Machine-learning estimates for possibly hypothetical materials:

WMoSe2S2 (P-6m2), F on Se's site, in the growth that favours it most by ML-r²SCAN+rVV10 with HSE06 band edges (remark: further charges may be stable) -> formation energy ΔEf with the Fermi level at the center of the bandgap 1.2 eV
V2OF8 (Cc) by ML-r²SCAN+U -> hole effective mass mp* 19 m_0
orthorhombic InPO4(011) deposited on cubic Ba2MgWO6(100) by ML-r²SCAN+rVV10 with HSE06 band edges -> valence-band offset (InPO4 minus Ba2MgWO6) -0.8 eV
Pt(001) on top of Pd2Si(10−11) (Fe2P structure) by ML-r²SCAN+rVV10 (remark: this method failed a lab check) -> interfacial cleavage energy 3.6 J/m2